Surrogate-model predictions

Formula, Space group, System, Theory, Remark, Result
diamond cubic Si, "Fd-3m, #227", interstitial Cu complexed with interstitial F (Cu_i–F_i), ML-estimated HSE06 hybrid DFT, shallow levels aren't counted, transition level ε(2+/0) measured from the VBM 0.27 eV
theta-Al2O3, -, interstitial Cr complexed with interstitial H (Cr_i–H_i), estimated HSE06 hybrid DFT, shallow levels aren't counted, transition level ε(+/0) measured from the VBM 3.91 eV
m-HfO2, -, interstitial Li complexed with interstitial Li (Li_i–Li_i), estimated HSE06 hybrid DFT, shallow levels aren't counted, transition level ε(2+/0) measured from the VBM 4.99 eV
4H-SiC, -, Cl substituting for C complexed with Cl substituting for Si (ClC–ClSi), estimated HSE06 hybrid DFT, shallow levels aren't counted, transition level ε(+/0) measured from the VBM 2.24 eV